ZrZn on GaN(000-1) was studied in ML-r2SCAN with HSE06 band edges (remark: this method failed a lab check), where its electron barrier equals 0.51 eV.
Within ML-r2SCAN with HSE06 band edges, PdH on H-terminated diamond(100) (remark: this method failed a lab check) is found to have an electron barrier of 4.88 eV.
Within ML-r2SCAN with HSE06 band edges, PtSb on Si(111), with interfacial Ge (remark: this method failed a lab check) is found to have an electron barrier of 0.67 eV.
Within ML-r2SCAN with HSE06 band edges, Sc3RuC4 on InAs(100) (remark: this method failed a lab check) is found to have an electron barrier of -0.61 eV.
Within ML-r2SCAN with HSE06 band edges, LaIr2 on AlGaN2(000-1) (remark: this method failed a lab check) is found to have an electron barrier of 2.43 eV.
Within ML-r2SCAN with HSE06 band edges, Ir2Si on ZnTe(001) (remark: this method failed a lab check) is found to have an electron barrier of 1.34 eV.
Zr3Si2 on 3C-SiC(100) was studied in ML-r2SCAN with HSE06 band edges (remark: this method failed a lab check), where its electron barrier equals 0.41 eV.
YGa on Ga2AsSb(110) was studied in ML-r2SCAN with HSE06 band edges (remark: this method failed a lab check), where its electron barrier equals 0.01 eV.
Within ML-r2SCAN with HSE06 band edges, LaTe on diamond(100) (remark: this method failed a lab check) is found to have an electron barrier of 4.17 eV.
Pt3Sn on Ge(110) was studied in ML-r2SCAN with HSE06 band edges (remark: this method failed a lab check), where its electron barrier equals 0.63 eV.
Within ML-r2SCAN with HSE06 band edges, PdTe2 on ZnSe(001) (remark: this method failed a lab check) is found to have an electron barrier of 1.66 eV.
VSi2 on 3C-SiC(100) was studied in ML-r2SCAN with HSE06 band edges (remark: this method failed a lab check), where its electron barrier equals 0.40 eV.
Pt3Si on AlGaN2(0001) was studied in ML-r2SCAN with HSE06 band edges (remark: this method failed a lab check), where its electron barrier equals 2.24 eV.
HfRh3 on AlGaN2(10-10) was studied in ML-r2SCAN with HSE06 band edges (remark: this method failed a lab check), where its electron barrier equals 2.04 eV.
Y3Si5 on AlGaN2(0001) was studied in ML-r2SCAN with HSE06 band edges (remark: this method failed a lab check), where its electron barrier equals 1.28 eV.
Within ML-r2SCAN with HSE06 band edges, HfGe2 on GaN(0001) (remark: this method failed a lab check) is found to have an electron barrier of 0.43 eV.
Within ML-r2SCAN with HSE06 band edges, WIr3 on InAs(100) (remark: this method failed a lab check) is found to have an electron barrier of -0.31 eV.
Within ML-r2SCAN with HSE06 band edges, VIr3 on GaAs(110) (remark: this method failed a lab check) is found to have an electron barrier of 0.51 eV.
ZrW2 on Ga2AsSb(001) was studied in ML-r2SCAN with HSE06 band edges (remark: this method failed a lab check), where its electron barrier equals 0.05 eV.
Ni3Sb on Si(100) was studied in ML-r2SCAN with HSE06 band edges (remark: this method failed a lab check), where its electron barrier equals 0.55 eV.
Within ML-r2SCAN with HSE06 band edges, ZrNi2Si2 on ZnSe(001) (remark: this method failed a lab check) is found to have an electron barrier of 1.15 eV.
Within ML-r2SCAN with HSE06 band edges, CoAl on Si(110), with interfacial Ga (remark: this method failed a lab check) is found to have an electron barrier of 0.53 eV.
Within ML-r2SCAN with HSE06 band edges, ZrAg on ZnO(000-1) (remark: this method failed a lab check) is found to have an electron barrier of 0.07 eV.
Within ML-r2SCAN with HSE06 band edges, TaPd3 on Ga2AsSb(001) (remark: this method failed a lab check) is found to have an electron barrier of 0.17 eV.